Surrogate-model predictions

alpha-quartz SiO2 (space group P3221), F on O's site next to interstitial C by estimated HSE06 => pair binding energy (neutral defects, positive if bound) 3.51 eV
4H-silicon carbide (space group #186), pair made of cadmium on the silicon site and antimony on the silicon site by surrogate HSE06 => pair binding energy ((Cd(Si)-Sb(Si))• formed from Cd(Si)× + Sb(Si)•, positive if bound) 0.04 eV
cubic zinc sulfide, pair made of chlorine on the sulfur site and gallium on the zinc site by ML-predicted HSE06 => pair binding energy ((Cl(S)-Ga(Zn))× formed from Cl(S)• + Ga(Zn)′, positive if bound) 1.02 eV
silicon, pair made of palladium on a lattice site and chlorine at an interstitial site by estimated HSE06 => pair binding energy ((Pd(Si)-Cl(i))• formed from Pd(Si)× + Cl(i)•, positive if bound) 0.98 eV
hafnium oxide (space group #29), pair made of rhenium on the hafnium site and hydrogen at an interstitial site by ML-estimated HSE06 => pair binding energy ((Re(Hf)-H(i))•• formed from Re(Hf)• + H(i)•, positive if bound) -0.05 eV
bixbyite indium oxide, pair made of hafnium on the indium site and beryllium at an interstitial site by ML-HSE06 => pair binding energy (neutral defects, positive if bound) -0.73 eV
alpha-alumina (space group #167), pair made of fluorine at an interstitial site and lithium at an interstitial site by surrogate HSE06 => pair binding energy ((F(i)-Li(i))•• formed from F(i)• + Li(i)•, positive if bound) -0.02 eV
cuprous oxide (space group #224), pair made of gallium on the copper site and lithium on the copper site by ML-predicted HSE06 => pair binding energy ((Ga(Cu)-Li(Cu))• formed from Ga(Cu)• + Li(Cu)×, positive if bound) 0.09 eV
gallium nitride, pair made of sulfur on the nitrogen site and lithium at an interstitial site by estimated HSE06 => pair binding energy ((S(N)-Li(i))•• formed from S(N)• + Li(i)•, positive if bound) -0.42 eV
2H-WS2 (space group P63/mmc), Cd on W's site next to Ta on W's site by ML-estimated HSE06 => pair binding energy ((Cd(W)-Ta(W))× formed from Cd(W)× + Ta(W)′ + h⁺, positive if bound) 0.38 eV
germanium, pair made of zinc on a lattice site and carbon at an interstitial site by surrogate HSE06 => pair binding energy (neutral defects, positive if bound) 1.55 eV
zinc telluride, pair made of sodium on the zinc site and manganese at an interstitial site by ML-estimated HSE06 => pair binding energy (neutral defects, positive if bound) 2.11 eV
alpha-SnO (space group P4/nmm), Sb on Sn's site next to Ti on Sn's site by estimated HSE06 => pair binding energy ((Sb(Sn)-Ti(Sn))• formed from Sb(Sn)• + Ti(Sn)×, positive if bound) 0.01 eV
rutile tin dioxide, pair made of nitrogen on the oxygen site and silicon on the tin site by ML-estimated HSE06 => pair binding energy ((N(O)-Si(Sn))′ formed from N(O)′ + Si(Sn)×, positive if bound) -0.13 eV
HZO (space group #7), pair made of lanthanum on the hafnium site and lithium at an interstitial site, an ordered alloy by ML-estimated HSE06 => pair binding energy (Fermi level at the host's own trapped hole's level, positive if bound) -0.02 eV
zinc-blende SiGe, pair made of fluorine on the germanium site and lithium at an interstitial site, an ordered alloy by ML-HSE06 => pair binding energy ((F(Ge)-Li(i))× formed from F(Ge)′ + Li(i)•, positive if bound) 1.3 eV